Estimates from a network trained on simulations for known or invented materials (not calculations).

Crystal  Symmetry  System  Method  Remark  Ionization potential (IP) [eV]
monoclinic CrO(PO₄)  Cc  (0 1 0) surface plane  ML-r2SCAN+rVV10  -  7.5
tetragonal NiPt₄S₅  P4₂/mmc  (1 0 5) surface plane  ML-DFT (r2SCAN)  -  5.6
orthorhombic Li₄Mo₄S₇O₇  Amm2  (3 1 1) surface plane  ML-DFT (r2SCAN)  -  5.6
trigonal NaLiSiB₃  P3̄m1  (0001) surface plane  ML-DFT (r2SCAN)  -  2.6
triclinic Ga₂Al₅RuO₁₂  P1̄  (1 0 0) surface plane  ML-DFT (r2SCAN)  -  4.9
triclinic Cd₂P₄Mg₁₂·6H₂O  P1̄  (0 1 0) surface plane  ML-r2SCAN+rVV10  -  4.2
tetragonal strontium tungstate (SrWO₄)  I4₁/a  (2 1 1) surface plane  ML-DFT (r2SCAN)  -  7.3
LuIn(BO3)2  R-3  (11-20) surface  ML-DFT (r2SCAN)  -  6.8
tetragonal BaLaScO₄  I4mm  (1 1 6) surface plane  ML-DFT (r2SCAN)  -  4.4
orthorhombic yttrium orthoferrite (YFeO₃)  Pnma  (1 0 0) surface plane  ML-DFT (r2SCAN)  -  5.6
cubic HgIn₂O₄  Fd3̄m  (2 1 1) surface plane  ML-DFT (r2SCAN)  -  5.8
triclinic Cu₃Al₁₅TeS₂₃  P1  (1 0 1̄) surface plane  ML-r2SCAN+rVV10  -  5.5
monoclinic Cs₂Sb₄S₇  P2₁/c  (1 0 1̄) surface plane  ML-r2SCAN+rVV10  -  4.5
orthorhombic AgBi₂O₂(AsO₄)  Pna2₁  (1 1 0) surface plane  ML-r2SCAN+rVV10  -  5.6
orthorhombic CBr₂F₂  Fdd2  (0 1 0) surface plane  ML-r2SCAN+rVV10  -  7.5
tetragonal BaZnSb₂O₅  P4mm  (1 0 0) surface plane  ML-DFT (r2SCAN)  -  5.1
triclinic Li₂SbSe₃  P1̄  (1 1 2̄) surface plane  ML-r2SCAN+rVV10  -  5.6
monoclinic Ba₂Fr₂Te₃  C2/m  (1 0 1̄) surface plane  ML-DFT (r2SCAN)  -  3.9
monoclinic yttrium orthosilicate (Y₂SiO₅)  C2/c  (1 1 0) surface plane  ML-DFT (r2SCAN)  -  6.6
monoclinic Nb₂N₃F  C2/m  (0 0 1) surface plane  ML-DFT (r2SCAN)  -  7.3
rhombohedral ordered SrSe₀.₅S₀.₅  R3m  (112̄0) surface plane  ML-r2SCAN+D4  -  4.5
Tl2WSe4  P-1  (010) surface  ML-r2SCAN+rVV10  -  5.1
rhombohedral magnesium indium selenide (MgIn₂Se₄)  R3̄m  (0001) surface plane  ML-r2SCAN+rVV10  -  5.4
trigonal InGe₂S  P3̄m1  (0001) surface plane  ML-r2SCAN+rVV10  -  5.3
orthorhombic K₂SnO₂S  Cmc2₁  (1 0 0) surface plane  ML-DFT (r2SCAN)  -  4.1
orthorhombic KAg₂VSe₄  Ama2  (0 1 0) surface plane  ML-r2SCAN+rVV10  -  4.9
trigonal RbCu₃O₈  P3̄  (0001) surface plane  ML-DFT (r2SCAN)  -  4.4
triclinic Cu₄HfO₄  P1̄  (0 0 1) surface plane  ML-DFT (r2SCAN)  -  5.0
orthorhombic RbDyCdTe₃  Cmcm  (1 1 0) surface plane  ML-r2SCAN+rVV10  4f levels left out  4.3
TlCuS  P4/nmm  (112) surface  ML-DFT (r2SCAN)  -  4.0
MgHg2Se3  Fdd2  (111) surface  ML-r2SCAN+rVV10  -  5.8
BaCdAsF  P4/nmm  (102) surface  ML-r2SCAN+rVV10  -  3.5